glassy Bi–O–N (43.7 at.% Bi, 37.7 at.% O and 18.6 at.% N) was studied in ML-r²SCAN+rVV10 (remark: a learned potential made the glass), where its modulus of elasticity equals 42.9 GPa.
the Ge–In0.1875Al0.8125As0.625P0.375 heterointerface, pseudomorphic on GaAs0.625Sb0.375(001) was studied in ML-HSE06+SOC (remark: this method failed a lab check), where its electron barrier from Ge into In0.1875Al0.8125As0.625P0.375 equals 0.26 eV.